Surrogate-model predictions

ruthenium aluminide (111) (Pm3̄m) on Mo₃Ga(100) (Pm3̄n); ML-r2SCAN+rVV10; work of separation 5.49 J/m²